Neural-network predictions for materials that may not exist (not simulated directly):

According to ML-r2SCAN+rVV10, BaSiO3(001) covered by InGaP2(100) [zincblende (110)] (remark: this method failed a lab check) has a W_sep of 0.66 J m-2.

At the ML-r2SCAN+rVV10 level, amorphous N23Zr77 (mass density 2.563 g cm⁻³) (remark: a learned potential made the glass) shows a ΔE_form of -0.68 eV/atom.

According to ML-r2SCAN and r2SCAN+rVV10, Sn3At2I3Cl (Pnma) has a high-frequency dielectric constant of 6.96.

According to ML-r2SCAN+U, Li4BiF7 (F-43m) has an E_form of -2.97 eV/atom.

At the ML-r2SCAN level, Ag2W2S7 (P-1) (T/K = 300) shows a lattice thermal conductivity without isotope scattering of 1.48 W/m-K.

At the ML-r2SCAN+rVV10 level, a (1 1 0) slab of InSb (F-43m) (from the bulk band edges) shows an ionization potential of 4.71 eV.

At the ML-r2SCAN+rVV10 level, GaAs(110) covered by Ti6O(10-10) (remark: this method failed a lab check) shows a W_sep of 2.83 J m-2.

According to ML-HSE06, Nb on Zr's site in Ba7Zr(BO3)6 (R-3) (remark: further charges may be stable) has an acceptor level (0/−) above Ev of 3.99 eV.

At the ML-HSE06 + SOC level, the interface of ZnTe with Cd0.8125Mg0.1875S0.875Se0.125, strained to Zn0.125Cd0.875Se (001) (remark: this method failed a lab check) shows a barrier height for holes going from ZnTe to Cd0.8125Mg0.1875S0.875Se0.125 of 1.31 eV.

At the ML-HSE06 + SOC level, the interface of AlGaSb (Al content 87.5%) with In0.375Al0.5Ga0.125As0.5Sb0.5, strained to AlSb (001) (remark: this method failed a lab check) shows a barrier height for holes going from Al0.875Ga0.125Sb to In0.375Al0.5Ga0.125As0.5Sb0.5 of 0.03 eV.

At the ML model of a learned potential level, amorphous As59Se30Si11 shows a mass density (ρ) of 4.04 g/cc.

At the ML model of the study of a defect (r2SCAN+rVV10, against HSE06's band edges, with one trapped carrier's self-interaction removed) level, a Ni atom occupying an O lattice site in Tl3NbO4 (Pmn2_1) (remark: further charges may be stable) shows a defect formation energy E_f (EF at midgap, most favorable chemical potentials) of 2.71 eV.